Values estimated by a neural network for known or invented materials (not simulated directly):

KLiPbO3 [P21/m] by ML-r²SCAN → hole mass 4.6 m_e
Rh2HfPd(112) [I4/mmm] by an ML model of the study of adsorption in HSE06 (starting from r2SCAN's structures) → adsorption energy of H by HSE06 -0.93 eV
MgHg2CdTe4 [I-42m], interstitial H by ML-HSE (remark: further charges may be stable) → transition level above valence band (+1/0) 1.12 eV
K0.5Ag0.5NbO3–BiAl0.25Sc0.75O3 heterointerface (substrate: BaTiO3(001)) by an ML model of a dielectric-dependent hybrid+SOC (remark: this method failed a lab check) → electron barrier from the first layer into the second 1.16 eV
Cu(N2)(PF6) [P213], (100) slab, from the bulk band edges by ML-HSE → ionization potential 9.42 eV
GaZrSe3 [P-3m1] by ML-r2SCAN+rVV10 → static dielectric constant 18.0
Au dissolved in Cu at 700 K by ML-r²SCAN → free energy of segregation to grain boundaries -0.32 eV
orthorhombic samarium(III) fluoride by ML-r²SCAN → hole mass 7.0 m_e
ThHfZr2C4 [R3m] by ML-r²SCAN → formation energy -0.75 eV/atom
Ge0.96875Sn0.03125/Si on Si0.21875Ge0.78125(001) by ML-HSE06+SOC (remark: this method failed a lab check) → hole barrier from the first layer into the second 0.72 eV
K2MgS2 [C2/c] by ML-r²SCAN → bulk modulus 25.9 GPa
fcc Au(111) on an orthorhombic MoO3(100) substrate by ML-r2SCAN+rVV10 with HSE06 band edges (remark: this method failed a lab check) → electron barrier 0.26 eV
NaTa4Os5(31-2) [C2/m] by ML-r²SCAN → work function 4.49 eV
1L PtTe2 on a Rh(100) electrode by ML-r2SCAN+rVV10 with HSE06 band edges (remark: this method failed a lab check) → electron barrier 1.02 eV
In0.625Ga0.375As0.625P0.375–Si0.15625Ge0.84375 heterointerface (substrate: Ge(110)) by ML-HSE06+SOC (remark: this method failed a lab check) → hole barrier from the first layer into the second -0.38 eV
Mg2TiSn2O8 [C2/c] by ML-r2SCAN+U, with HSE06's ε∞ → static dielectric constant 14.7
Zn0.06Te0.88S0.06 glass by ML-r2SCAN+rVV10 (remark: a learned potential made the glass) → formation energy 0.06 eV/atom
Ni2Ge [I4/mmm] by ML-HSE → predicted band gap 0.00 eV
Cs2N2Br(010) [C2/m] by ML-r2SCAN+rVV10 → work function 1.83 eV
YPt4Au8(001) [I4/mmm] by ML-r²SCAN → work function 5.11 eV
Ga-terminated Ti2GaC(0001)/Cr(110) interface by ML-r2SCAN+rVV10 (remark: this method failed a lab check) → work of separation 3.63 J/m²
ZrOs–ZnO(000-1) interface by ML-r2SCAN with HSE06 band edges (remark: this method failed a lab check) → electron barrier 0.24 eV
Mo2C(110)/Ti(0001) interface by ML-r2SCAN+rVV10 (remark: this method failed a lab check) → work of separation 5.21 J/m²
Li3Zr2GeAs3 [P4/nmm] by ML-r²SCAN → predicted band gap 0.00 eV